Calculated results with some random noise added

{"compound": "HfZrO4", "space_group": "Pc", "system": "Sc_Hf-Sr_Hf pair, an ordered alloy", "method": "approximate HSE06", "ε(-1/-3) referenced to the valence band edge [eV]": 1.31}